Learned estimates of DFT results for real and hypothetical materials (not first-principles results)

Q: What does ML-DFT-HSE06 give for Pb₃FeF₉·H₂O (space group #2)?
A: The optical permittivity ε_opt is 3.04.

Task: estimate the ML-DFT-r2SCAN result for H-terminated diamond (110) with a TiSi overlayer.
Answer: areal energy density of the interface 1.09 J/m^2

Task: estimate the ML-DFT-r2SCAN result for Co₁₂V₃BeSi₉B₅ (space group #74).
Answer: bulk resistivity at room temperature 49 uOhm cm

Q: What does ML-DFT-HSE06 give for Zn5SeS4 (space group R3m)?
A: The predicted band gap E_g is 2.75 eV.

Task: estimate the ML-r2SCAN+rVV10 result for glassy silicon phosphorus magnesium oxide (P/(Si+P+Mg) = 0.26, Mg/(Si+P+Mg) = 0.07) (remark: a learned potential made the glass).
Answer: dens. 2.33 g/cm^3

Q: What does ML-r2SCAN+rVV10 give for glassy lanthanum niobium aluminum germanium oxide (Nb/(La+Nb+Al+Ge) = 0.13, Al/(La+Nb+Al+Ge) = 0.04, Ge/(La+Nb+Al+Ge) = 0.03) (remark: a learned potential made the glass)?
A: The dens. is 5.96 g/cm^3.

Task: estimate the ML-r2SCAN+rVV10 result for a K₂PtS₂ (011)/trigonal SiO₂ (101̄0) stack (remark: this method failed a lab check).
Answer: ideal work of separation (W_sep) 1.16 J/m^2

Task: estimate the ML-DFT-PBEsol result for the (201̄) surface plane of vanadium niobium carbide V₅NbC₄ (space group #12).
Answer: work function 3.93 eV

Q: What does ML-DFT-r2SCAN give for SrHf7TeS8 (space group P4/mnc)?
A: The shear modulus G is 50 GPa.

Task: estimate the ML-DFT-r2SCAN result for the ytterbium zirconium iron phosphide YbZrFe₈P₄ (space group #8).
Answer: bare plasma frequency ω_pl 1.78 eV

Task: estimate the ML-r2SCAN+rVV10 result for a NaF (100)/Ag₃PS₄ (010) stack (remark: this method failed a lab check).
Answer: ideal work of separation (W_sep) 0.25 J/m^2

Q: What does ML-DFT-r2SCAN give for Sb₂AsTe₂ (space group #12)?
A: The formation energy per atom is -0.06 eV atom⁻¹.